Estimates for ideal, clean interfaces

When Pm-3m TbZn(110) on P63/mmc Lu(10-10) is calculated with surrogate r2SCAN+rVV10, the work of separation W<sub>sep</sub> is 2.4 J/m^2. When fcc platinum(100) on cation-ordered rock-salt lithium orthoniobate (100) is calculated with surrogate r2SCAN+rVV10 (remark: this method failed a lab check: work of separation), the work of separation W<sub>sep</sub> is 1.01 J/m^2. We ran surrogate r2SCAN+rVV10 on cubic Ni<sub>3</sub>Ge(100) on anti-ThCr2Si2-type Gd<sub>2</sub>BiO<sub>2</sub>(101) and found that its work of separation W<sub>sep</sub> is 2.21 J/m^2. When Fm-3m ZrB12(100) on Cmcm ScGe(111) is calculated with surrogate r2SCAN+rVV10, the work of separation W<sub>sep</sub> is 2.66 J/m^2.